Predictions of a model fitted to DFT for known or invented materials (not first-principles results)

| crystal | symmetry | system | theory | remark | result |
|---|---|---|---|---|---|
| SnMnPd2 | Fm-3m, No. 225 | Pd–Mn antisite pair, charge: 0 | ML-r²SCAN | - | site-exchange energy for two neighboring atoms 0.6 eV |
| yttrium oxide fluoride | P2_1/c, No. 14 | O monovacancy (V_O) | ML-r²SCAN with HSE06 band edges | further charges may be stable | charge-state transition level (0/1+) referenced to the VBM 4.4 eV |
| Pt2Mg3Hf3O13 | Immm, No. 71 | - | ML-HSE | - | high-frequency relative permittivity 4.3 |
| CuAl6HfY | C2, No. 5 | - | ML-r²SCAN | - | room-temperature resistivity 19 μΩ·cm |
| Co2BaO4 | Pnma, No. 62 | Ba-on-Co antisite defect (Ba_Co) | ML-HSE | further charges may be stable | charge-state transition level (1-/0) referenced to the VBM 1.0 eV |
| As in Cu at 500 K | - | - | ML-r²SCAN | - | ΔG_seg (bulk → GB) -0.6 eV |
| InFeTe3 | Pnma, No. 62 | (001)-oriented surface | ML-r²SCAN | - | VBM depth below vacuum 5.1 eV |
| Be2GeSe4 | I-42m, No. 121 | (101)-oriented surface, from the bulk band edges | ML-HSE | - | VBM depth below vacuum 6.4 eV |
| InPd2Hf2Sb | I-42d, No. 122 | - | ML-r²SCAN | - | elastic shear modulus 60 GPa |
| Li3PaGe2Te4S2 | C2/m | - | ML-r²SCAN+rVV10 | - | hole effective mass 0.5 m0 |
| Na2Pd(NO2)4 | Pna21 | - | ML-r²SCAN | - | elastic shear modulus 10 GPa |
| Zn2HgO3 | Cmc2_1, No. 36 | (110)-oriented surface | ML-r²SCAN+rVV10 | - | E_vac − EF 5.6 eV |